These calculated values have been blurred a little, so none is exact

Within approximate DFT-HSE06, the Si–Ta complex (SiHf–TaHf) in HfO<sub>2</sub> (Pca2<sub>1</sub>, No. 29) (remark: the host may rearrange around Si_Hf–Ta_Hf(+3)) is found to have a binding energy ((Si<sub>Hf</sub>-Ta<sub>Hf</sub>)<sup>3+</sup> from Si<sub>Hf</sub><sup>1+</sup> + Ta<sub>Hf</sub><sup>1+</sup> + h⁺, positive if bound) of 0.02 eV.
Within approximate DFT-HSE06, Ge on Si's site next to a vacancy of O in alpha-quartz SiO2 (P3221) (remark: the host may rearrange around Ge_Si–v_O(-2)) is found to have a binding energy (Fermi energy at the conduction band edge, positive if bound) of 2.15 eV.
The Hf–vacancy complex (HfAl–VAl) in alpha-Al<sub>2</sub>O<sub>3</sub> was studied in approximate DFT-HSE06 (remark: v_Al can rearrange into a lower defect), where its binding energy ((Hf<sub>Al</sub>-Vac<sub>Al</sub>)<sup>1+</sup> from Hf<sub>Al</sub><sup>1+</sup> + Vac<sub>Al</sub><sup>0</sup>, positive if bound) equals 1.09 eV.
The Sr–Ti complex (SrZr–TiZr) in monoclinic ZrO<sub>2</sub> (P2<sub>1</sub>/c, No. 14) was studied in approximate DFT-HSE06, where its binding energy ((Sr<sub>Zr</sub>-Ti<sub>Zr</sub>)<sup>3-</sup> from Sr<sub>Zr</sub><sup>2-</sup> + Ti<sub>Zr</sub><sup>1-</sup>, positive if bound) equals 0.12 eV.